{"formula": "LiH(100) [Fm-3m]/CdTe(100) [F-43m] interface", "xc": "ML-r2SCAN+rVV10 with HSE06 band edges", "valence offset (film less substrate) [eV]": -0.98}